# Output of a DFT surrogate for real and hypothetical materials

1. P21/c MoO2(10-1) on P63mc InN(10-10): ML-r2SCAN+rVV10 with HSE06 band edges (remark: this method failed a lab check) φ_Bn -0.67 eV
2. (TiO₂)₀.₅₈₈(HfO₂)₀.₃₄₂(La₂O₃)₀.₀₇ glass: ML-r2SCAN+rVV10 (remark: a learned potential made the glass) ΔE_form -3.53 eV/atom
3. ZrPtGe (001) deposited on magnesium oxide (100): ML-r2SCAN+rVV10 with HSE06 band edges (remark: this method failed a lab check) φ_Bn 3.13 eV
4. C6H12MgO14Si2 in P-1: ML-r2SCAN+rVV10 bulk modulus B 27.7 GPa
5. Na₂LiLuF₆ in P2₁/c, (010) surface plane, from the bulk band edges: ML-HSE ionisation energy 10.18 eV
6. antimony trisulfide (100)/magnesium telluride (101̄0) heterostructure, fit 2: ML-r2SCAN+rVV10 with HSE06 band edges valence band step from the substrate to the film -0.35 eV
7. Ca₇SiN₆ in Ibam: ML-HSE high-frequency dielectric constant 4.98
8. Ra₂LuSbO₆ in Fm3̄m: ML-r²SCAN low-frequency dielectric constant 18.6
9. amorphous Sb56La32Sc12 oxide: ML-r²SCAN (remark: a learned potential made the glass) energy of formation per atom -2.54 eV/atom
10. Pb₂WO₄(SO₄) in I4̄: ML-r2SCAN+rVV10 bulk modulus B 74 GPa
11. Rb₄Ba₂Sn₅Te₂S₈ in C2/c: ML-r2SCAN+rVV10 formation energy per atom -1.14 eV/atom
12. Ba₂Rh₃ in P3̄m1: ML-r²SCAN predicted VBM–CBM gap 0.00 eV
13. V4Fe2N2O17 in P63/m: ML-r2SCAN+U (remark: without LO-TO splitting) ω_max(Γ) 1338 cm^-1
14. ErPdHg in P-62m: ML-r²SCAN resistivity ρ at 300 K 48 uOhm cm
15. Ca₇Bi₂Se₃S₇ in Pbcn: ML-r2SCAN+rVV10 predicted VBM–CBM gap 1.82 eV
16. Zr₂TiC₃ in C2/m: ML-r²SCAN predicted VBM–CBM gap 0.00 eV